Estimated by a model fitted to DFT

At the ML-predicted r2SCAN+rVV10 level, SrMg(111) grown on Na₃As(0001) (remark: this method failed a lab check: work of separation) shows a W_sep of 0.7 J m⁻².

According to ML-predicted r2SCAN+rVV10, Ta₄AlC₃(0001) grown on NbTe₄(111) has a W_sep of 2.8 J m⁻².

At the ML-predicted r2SCAN+rVV10 level, P63/mmc ZrNi3(10-10) on Cmcm SrSn(111) shows a W_sep of 2.3 J m⁻².

At the ML-predicted r2SCAN+rVV10 level, Pt₅Se₄(001) grown on tetragonal YSi₂(001) shows a W_sep of 1.5 J m⁻².

According to ML-predicted r2SCAN+rVV10, Co(0001) on top of polar orthorhombic hafnia-type ZrO₂(100) (remark: this method failed a lab check: a work of adhesion's change between two substrates) has a W_sep of 1.5 J m⁻².

At the ML-predicted r2SCAN+rVV10 level, CaCrO₄(101) grown on Rb₂ZnCl₄(011) shows a W_sep of 0.5 J m⁻².

At the ML-predicted r2SCAN+rVV10 level, Sb₂S₃(100) grown on CaP(101̄0) shows a W_sep of 0.9 J m⁻².

According to ML-predicted r2SCAN+rVV10, Ti₅Si₄(101) grown on BaSe(100) (remark: this method failed a lab check: work of separation) has a W_sep of 0.9 J m⁻².

According to ML-predicted r2SCAN+rVV10, TiTc(110) grown on ZrSi₂(001) has a W_sep of 4 J m⁻².

According to ML-predicted r2SCAN+rVV10, TiB(001) grown on Nd₂O₂Te(103) (remark: this method failed a lab check: work of separation) has a W_sep of 1.8 J m⁻².

At the ML-predicted r2SCAN+rVV10 level, LaPb₃(111) grown on BeSe(111)A (remark: this method failed a lab check: work of separation) shows a W_sep of 1 J m⁻².

According to ML-predicted r2SCAN+rVV10, P3121 GaAsO4(0001) on Fm-3m SrCl2(111) has a W_sep of 1 J m⁻².

At the ML-predicted r2SCAN+rVV10 level, BaZnOS(010) grown on SrCaSi(101) shows a W_sep of 0.6 J m⁻².

According to ML-predicted r2SCAN+rVV10, Cr(110) grown on GaAs(110) (remark: this method failed a lab check: work of separation) has a W_sep of 2.5 J m⁻².

According to ML-predicted r2SCAN+rVV10, Cu(111) grown on GeSe(100) (remark: this method failed a lab check: work of separation) has a W_sep of 1.3 J m⁻².

According to ML-predicted r2SCAN+rVV10, I4/mcm Hf2Ge(101) on P-3m1 MgAl2C2(10-11) (remark: this method failed a lab check: work of separation) has a W_sep of 2 J m⁻².

At the ML-predicted r2SCAN+rVV10 level, Hf₃Ge(100) grown on LiTl(100) shows a W_sep of 2.1 J m⁻².

At the ML-predicted r2SCAN+rVV10 level, HoHg(111) grown on ZnTe(111)A (remark: this method failed a lab check: work of separation) shows a W_sep of 1.8 J m⁻².

According to ML-predicted r2SCAN+rVV10, ZnPtF₆(011̄2) grown on MgF₂(110) has a W_sep of 0.4 J m⁻².

At the ML-predicted r2SCAN+rVV10 level, P-31c Ti6O(0001) on Fm-3m TbN(100) (remark: this method failed a lab check: work of separation) shows a W_sep of 3.3 J m⁻².

At the ML-predicted r2SCAN+rVV10 level, PtSb(101̄0) grown on HgCdO₂(111̄) (remark: this method failed a lab check: work of separation) shows a W_sep of 0.7 J m⁻².

According to ML-predicted r2SCAN+rVV10, Ir(001) on TaN-ended Ta2N(−12−11) (ε-Fe2N structure) (remark: this method has passed no lab check, and failed one on pairs that react) has a W_sep of 6 J m⁻².

According to ML-predicted r2SCAN+rVV10, Pm-3m NiAl(110) on P63mc InN(11-20) (remark: this method failed a lab check: work of separation) has a W_sep of 2.1 J m⁻².

At the ML-predicted r2SCAN+rVV10 level, Fm-3m SrCl2(111) on I-42d SiO2(101) shows a W_sep of 1.5 J m⁻².

At the ML-predicted r2SCAN+rVV10 level, ScB₁₂(100) grown on Si(110) (remark: this method failed a lab check: work of separation) shows a W_sep of 2.3 J m⁻².

At the ML-predicted r2SCAN+rVV10 level, ZrGe₂(010) grown on YGe(001) shows a W_sep of 2.1 J m⁻².

At the ML-predicted r2SCAN+rVV10 level, Imm2 Cu2SnTe3(010) on P21/m HfS3(001) (remark: this method failed a lab check: work of separation) shows a W_sep of 0.2 J m⁻².

At the ML-predicted r2SCAN+rVV10 level, Ta₄AlC₃(0001) grown on Ti(101̄1) shows a W_sep of 4.8 J m⁻².

At the ML-predicted r2SCAN+rVV10 level, LaPt₂(100) grown on LiCl(100) (remark: this method failed a lab check: work of separation) shows a W_sep of 0.8 J m⁻².

At the ML-predicted r2SCAN+rVV10 level, Co(0001) on top of Sb₂O₃(100) (remark: this method failed a lab check: a work of adhesion's change between two substrates) shows a W_sep of 0.7 J m⁻².

At the ML-predicted r2SCAN+rVV10 level, P63mc CdSe(10-10) on P-421m BaSe3(100) shows a W_sep of 0.8 J m⁻².

According to ML-predicted r2SCAN+rVV10, Ti(101̄0) grown on RuO₂(100) has a W_sep of 7.9 J m⁻².